Surrogate-model predictions

According to ML-HSE06, a Hf_Ga-V_Ga pair in wurtzite GaN [P6_3mc] (remark: shallow levels aren't counted) has an ε(-2/-1) − Ev of 1.83 eV. At the surrogate HSE06 level, a Sc_Ga-Cr_i pair in CuAu-type InGaAs2 (ordered alloy) (remark: shallow levels aren't counted) shows an ε(+1/+2) − Ev of 0.13 eV. At the ML-predicted HSE06 level, a substitutional Se impurity next to a substitutional vanadium impurity in diamond cubic Si [Fd-3m] shows a pairing energy for (Se_Si–vanadium_Si)^+1 formed from Se_Si^+1 + vanadium_Si^0 (isolated defects minus complex) of 1.49 eV. According to surrogate HSE06, a N_S-Te_S pair in 2H-MoS2 [P6_3/mmc] has a pairing energy for (N_S–Te_S)^-1 formed from N_S^-1 + Te_S^0 (isolated defects minus complex) of 0.21 eV.